Approximate values from a learned model for real and hypothetical materials (not simulated directly).

selenium (10-10) (P3_121) contacted by cobalt aluminide (110) (Pm-3m) / ML-r2SCAN+rVV10 with HSE06 band edges (remark: this method failed a lab check) / Schottky barrier height for electrons: 1.03 eV
Fd-3m LaMg2(110) on F-43m InP(110) / ML-r2SCAN+rVV10 with HSE06 band edges (remark: this method failed a lab check) / Schottky barrier height for electrons: 0.28 eV